Estimated by a model fitted to DFT

P63/mmc Ti(10-10) on P42/mnm IrO2(101) by ML-predicted r2SCAN+rVV10 => work per unit area to separate the interface into two free surfaces 7.1 J m⁻²
body-centered cubic Nb (110) deposited on cubic Rb2PtCl6 (111) by ML-predicted r2SCAN+rVV10 (remark: this method failed a lab check: work of separation) => work per unit area to separate the interface into two free surfaces 2.1 J m⁻²
trigonal Sc2C (0001) deposited on tetragonal ZnSnAs2 (101) by ML-predicted r2SCAN+rVV10 (remark: this method failed a lab check: work of separation) => work per unit area to separate the interface into two free surfaces 2.2 J m⁻²
cubic YSb (100) deposited on body-centered cubic Ta (100) by ML-predicted r2SCAN+rVV10 => work per unit area to separate the interface into two free surfaces 2.1 J m⁻²
P4/nmm BiOBr(001) on P4/nmm PbClF(001) by ML-predicted r2SCAN+rVV10 => work per unit area to separate the interface into two free surfaces 0.4 J m⁻²
trigonal Ni2In3 (01-11) deposited on orthorhombic MoGe2 (001) by ML-predicted r2SCAN+rVV10 => work per unit area to separate the interface into two free surfaces 2.6 J m⁻²
tetragonal WSi2 (001) deposited on cubic SnTe (100) by ML-predicted r2SCAN+rVV10 (remark: this method failed a lab check: work of separation) => work per unit area to separate the interface into two free surfaces 1.6 J m⁻²
cubic SrMg (110) deposited on D8m W5Si3 (110) by ML-predicted r2SCAN+rVV10 => work per unit area to separate the interface into two free surfaces 2.3 J m⁻²